# Predictions of a model fitted to DFT for real and hypothetical materials (not first-principles results)

When P41212 SiO2(100) on R-3m BaNiF6(11-20) is calculated with ML-r2SCAN+rVV10 with HSE06 band edges, the valence-band offset (SiO₂ minus BaNiF₆) is 1.33 eV.
We ran ML-r2SCAN on trigonal ordered Al₈Te₁.₅Se₁.₅P₆ (P3m1) and found that its average lattice thermal conductivity κ_L at 300 K without isotope scattering (Boltzmann transport equation, r2SCAN) is 18.1 W/m-K.
When the Li–Th exchange defect in trigonal LiTh₄CuS₆ (P-3m1) (charge: 0) is calculated with ML-r2SCAN+rVV10, the formation energy of a close antisite pair is 1.05 eV.
When HfW2 on 4H-SiC(000-1) is calculated with ML-r2SCAN, the interface energy per unit area is 0.73 J m⁻².
We ran ML-r2SCAN on cubic LiHfPtIn (F-43m) and found that its hole effective mass m_h* is 0.62 m_e.
When the (110) surface of ZnTi2Sn2O7 (C2/c) is calculated with ML-r2SCAN, the ionization energy is 6.16 eV.
When the Al (110) [Fm-3m]/TiN (100) [Fm-3m] interface, coincidence cell 2 is calculated with ML-r2SCAN+rVV10 (remark: this method failed a lab check), the ideal work of separation is 1.28 J m⁻².
When a-(In₂O₃)₀.₅₀₄(ZnO)₀.₄₂₁(ZrO₂)₀.₀₇₅ is calculated with ML-r2SCAN (remark: a learned potential made the glass), the static dielectric constant is 16.0.